Estimates from a network trained on simulations for real and hypothetical materials:

ML-r2SCAN with HSE06's shift run on amorphous Si/La/Ge-doped TiO2 (9 cation % Si, 5 cation % La and 5 cation % Ge) (remark: a learned potential made the glass; this method failed a lab check) finished: estimated Tauc optical gap = 4.11 eV
ML-r2SCAN with HSE06's shift run on amorphous Nb85Al7Ti8 oxide (remark: a learned potential made the glass; this method failed a lab check) finished: estimated Tauc optical gap = 4.16 eV